ML-r2SCAN with HSE06 band edges predicts that a Mg₂Au/Si(110) Schottky junction (remark: this method failed a lab check) has an n-type SBH of 0.61 eV. ML-r2SCAN with HSE06 band edges predicts that a LaTe/O-terminated diamond(110) Schottky junction (remark: this method failed a lab check) has an n-type SBH of 3.25 eV. ML-r2SCAN with HSE06 band edges predicts that a Ca₅Ge₃/Si(001) Schottky junction, with Ge segregation (remark: this method failed a lab check) has an n-type SBH of 0.50 eV. ML-r2SCAN with HSE06 band edges predicts that PtTe on GaN(0001) (remark: this method failed a lab check) has an n-type SBH of 0.51 eV. ML-r2SCAN with HSE06 band edges gives a La₂Ni₃/InGaAs₂(001) Schottky junction (remark: this method failed a lab check) an n-type SBH of -0.38 eV. ML-r2SCAN with HSE06 band edges gives TiH2 on AlN(000-1) (remark: this method failed a lab check) an n-type SBH of 1.77 eV. ML-r2SCAN with HSE06 band edges predicts that RuZn3 on CdS(000-1) (remark: this method failed a lab check) has an n-type SBH of 0.25 eV. ML-r2SCAN with HSE06 band edges gives a Sc₂Pt/GaN(0001) Schottky junction (remark: this method failed a lab check) an n-type SBH of 0.73 eV. ML-r2SCAN with HSE06 band edges predicts that a VZn₃/GaN(0001̄) Schottky junction (remark: this method failed a lab check) has an n-type SBH of 1.64 eV. ML-r2SCAN with HSE06 band edges predicts that a HfSi₂/O-terminated diamond(001) Schottky junction (remark: this method failed a lab check) has an n-type SBH of 2.96 eV. ML-r2SCAN with HSE06 band edges gives a MoRh₃/GaAs(110) Schottky junction (remark: this method failed a lab check) an n-type SBH of 0.57 eV. ML-r2SCAN with HSE06 band edges predicts that an AuGa/N-terminated diamond(001) Schottky junction (remark: this method failed a lab check) has an n-type SBH of 3.33 eV. ML-r2SCAN with HSE06 band edges gives TiIr3 on Si(001), with segregated Ba (remark: this method failed a lab check) an n-type SBH of 0.41 eV. ML-r2SCAN with HSE06 band edges gives CuGa2 on α-Ga2O3(11-20) (remark: this method failed a lab check) an n-type SBH of 0.53 eV. ML-r2SCAN with HSE06 band edges predicts that a MoNi₃/diamond(111) Schottky junction (remark: this method failed a lab check) has an n-type SBH of 4.31 eV. ML-r2SCAN with HSE06 band edges gives ZrRu2 on In2AsP(001) (remark: this method failed a lab check) an n-type SBH of -0.08 eV.